Every entry in this file is a machine-learned estimate of what the listed functional would return, not a calculated or measured result. Some random noise has been added.

If you need the pairwise binding energy for an interstitial Cu atom adjacent to the P-on-Si substitution in SiGe, ordered as zinc blende (the real alloy is random) (remark: all defects neutral), ML-predicted HSE06 gives -0.05 eV.
We report the ML-predicted HSE06 incremental binding energy (separate cluster and interstitial minus the combined complex, all neutral) for the defect in Si (Fd-3m) made by adding Sc at an interstitial site to the S3V cluster as about 2.45 eV.
For a vacancy decorated with two In and one Be on adjacent substitutional sites in Si (remark: all defects neutral), ML-predicted HSE06 gives the total binding energy as about 5.00 eV.
Within the ML-predicted HSE06 approximation, the pair binding energy for substitutional Ca on the Si site and Ag at an interstitial site on neighbouring sites in Si (remark: all defects neutral) takes the value 2.2 eV.
The ML-predicted HSE06 result for the overall cluster binding energy (all species neutral, positive when more stable than the fully separated parts) of a complex of one vacancy and three Be and one Al on adjoining lattice sites in germanium is 1.88 eV.
Going by ML-predicted HSE06, the trapping energy (energy released when the neutral cluster binds one more neutral interstitial) for the Se2V complex in germanium with an extra Mn atom between lattice sites attached should be 2.6 eV.
When the vanadium interstitial adjacent to Li occupying one Si site in silicon is treated with ML-predicted HSE06, the pair stabilization energy (energy saved by combining two neutral defects into a neutral complex) is 2.93 eV.
The short answer is that the ML-predicted HSE06 neutral-interstitial binding energy for a single Au interstitial attached to the Te4V complex in silicon is about 0.98 eV.
For reference, the ML-predicted HSE06 association energy (energy released on pairing, with all species neutral) for a complex of an interstitial Pt atom and substitutional Zr on the Ge site at nearest-neighbour separation in SiGe is about 2.71 eV.
For one Ta atom in an interstitial position held at a vacancy whose nearest neighbours include two C in Si (Fd-3m), the interstitial trapping energy (energy before capture minus energy after, neutral charge states throughout) expected from ML-predicted HSE06 is about 4.61 eV.
If ML-predicted HSE06 is used for a monovacancy with one N and one In substituted in its first shell in Ge (Fd-3m), the resulting total neutral-cluster binding energy is about 2.75 eV.
In this work, the binding energy for a pair of adjacent defects in SiGe comprising the S_Si substitutional defect and a single Be atom replacing Si (remark: all defects neutral) at the ML-predicted HSE06 level is 2.03 eV.
Next is substitutional Co on the Si site immediately neighbouring substitutional Cd in Si, where ML-predicted HSE06 puts the neutral-pair binding energy (positive when the pair is more stable than its separate neutral parts) at 0.6 eV.
The ML-predicted HSE06 result for the pair binding energy of F at a site normally held by Si as a nearest neighbour of the Zr interstitial in Si (remark: all defects neutral) is 3.16 eV.
System: the vacancy-dopant cluster TeSe3V in Si; functional: ML-predicted HSE06; total binding energy (energy released on assembling the neutral cluster from isolated neutral defects): about 11.11 eV.
The neutral-interstitial binding energy that ML-predicted HSE06 assigns to the B3V cluster in silicon with Li at an interstitial site attached is 2.1 eV.
The ML-predicted HSE06 value of the association energy (energy released on pairing, with all species neutral) for the Zn interstitial immediately neighbouring the La_Ge substitutional defect in SiGe is about 2.5 eV.
